Estimates from a network trained on simulations for real and hypothetical materials (not first-principles results).

CuGa2 on 6H-SiC(0001) was studied in ML-DFT (r2SCAN), where its γ_int equals 1.40 J m-2. Ca2Na6AsCl2 (R-3m) was studied in ML-DFT (r2SCAN), where its predicted VBM–CBM gap equals 0.00 eV.